ML-r2SCAN with HSE06 band edges predicts that Ga_Ti in Ti5BaO11 in P2_1/c (in the growth regime where the defect forms most readily) (remark: further charges may be stable) has a formation energy for EF in the middle of the band gap of 0.61 eV.

ML-r2SCAN with HSE06 band edges predicts that C_O in CdMgO2 in Cm (remark: further charges may be stable) has a donor level (1+/0) above Ev of 1.83 eV.

ML-r2SCAN+rVV10 predicts that the Sc–Zr antisite pair in Sc2Zr6Y2Sb5 in Pmmm (charge: 0) has a formation energy of a pair of neighbouring anti-site defects of -0.01 eV.

ML-r2SCAN with HSE06 band edges predicts that the interface between LaGa2 and Si (001), with Ga segregation (remark: this method failed a lab check) has an electron barrier height of 0.29 eV.

ML-r2SCAN meta-GGA gives Lu2SrS4 in Pnma an εs of 14.7.

ML-r2SCAN meta-GGA gives the (100) surface of NbBiO4 in P2_13 an ionization potential of 7.20 eV.

ML-r2SCAN meta-GGA gives Mg2O in I-4m2 an E_f of -1.77 eV per atom.

ML-r2SCAN meta-GGA predicts that ScMgLiTe3 in P6_322 has an ε_elec from r2SCAN of 8.9.

ML-HSE06 with spin-orbit coupling where it matters, averaged at 300 K, over all directions predicts that Mg3Si6P8 in P4332 has an average effective mass of holes with the HSE06 hybrid functional of 3.7 m₀.

ML-DD-RSH-CAM predicts that Al_i in Al2Ca3P4 in C2/c (remark: further charges may be stable) has a donor level (1+/0) above Ev of 1.63 eV.

ML-r2SCAN meta-GGA gives the (101) surface of HoRuGa in Pnma a vacuum work function of 3.27 eV.

ML-r2SCAN with HSE06 band edges predicts that C_As in Ga2CuAsSe2 in I-4m2 (remark: further charges may be stable) has an acceptor ionization energy (0/1−) of 0.03 eV.